Learned estimates of DFT results for possibly hypothetical materials (not calculations)

[ML-HSE] ScN [Fm-3m, cubic], O(N) (remark: further charges may be stable): (+/0) CTL above the VBM = 0.90 eV